Rough figures, taken from calculations and perturbed at random.

The entry for a bilayer with PbBi₂Te₄ on top of Bi₂Te₂S (remark: this method failed a lab check: barrier for holes) records the approximate r²SCAN+rVV10 with HSE06 band edges valence band lineup (bottom layer measured from the top layer) as about -0.1 eV.
The approximate r²SCAN migration barrier in all three dimensions for O migration by the vacancy mechanism in ZrN (Fm-3m, rock-salt, on N's site, paired with a vacancy of N) is 3.6 eV.
In approximate HSE06, the binding energy Eb for neutral defects (energy cost of separating the pair) associated with a defect pair of H in an interstitial position and a vacancy on the O sublattice in beta-gallium(III) oxide (C2/m) (remark: the atom fills the vacancy) is about 0.35 eV.
For the unrelaxed W_sep of W3Ru on amorphous Al2O3 (remark: a learned potential made the glass), approximate r²SCAN yields 2.80 J/m2.
Here the valence band lineup (bottom layer measured from the top layer) for PdS2 on MoSeTe (remark: this method failed a lab check: barrier for holes) is given by approximate r²SCAN+rVV10 with HSE06 band edges as about 0.84 eV.
With exchange and correlation described by approximate r²SCAN (VASP, on a learned potential's structure, cutoff ev: 450, mesh ang: 32, semicore: True), the segregation energy per point defect for a (21-30) grain boundary in Ru with O in hole 1 is -2.44 eV.
The approximate r²SCAN+rVV10 result for the work of separation of Mo₂C(010) (Pbcn)/TaO₂(100) (P4₂/mnm) is 3.32 J/m2.
The change in electron Schottky barrier height that approximate HSE06 (VASP, unrelaxed) assigns to P replacing Si in atomic layer 5 of the interface between amorphous Ti₀.₅₀(Si,Ge)0.50 and Si₀.₅Ge₀.₅ (site 3, coordinated to 4 Si, wide sample 4) is -0.34 eV.
For a system consisting of the Ga-for-Si substitution at plane 3, site 2 (4-fold coordinated by Si) in a-Ti₀.₅₀Si₀.₅₀-on-Si contact sample 22, the approximate r²SCAN (VASP, relaxed) bulk-to-site segregation energy is about -0.5 eV.
With exchange and correlation described by approximate r²SCAN, the upper limit of the migration energy for three-dimensional diffusion for Ge migration by the vacancy mechanism in La2O3 (P-3m1, hexagonal, on La's site, paired with a vacancy of La, charge -2) (remark: The lowest form's or the saddle's largest moves, in the smaller cell and then in HSE06, add up to over 0.8 Å, so HSE06's value is less sure) is about 3.43 eV.
